A fitted model's guesses (not first-principles results):

Compound; Space group; Case; Method; Remark; Result
Sc3AsP; P21/m; -; ML-DFT-r2SCAN; -; estimated electronic band gap 0.0 eV
Cu2CdGeS4; Pmn21; Ga on the Cd site; ML-DD-RSH-CAM; further charges may be stable; E(0/-) - E_VBM 2.2 eV
Cs2TaAt2Cl4; I4/mmm; -; ML-r2SCAN+rVV10; -; effective mass of holes 4 m_0
Al3HfN4 (aluminum hafnium nitride); Pm-3m; -; ML-DFT-r2SCAN; -; enthalpy of formation -1.2 eV/atom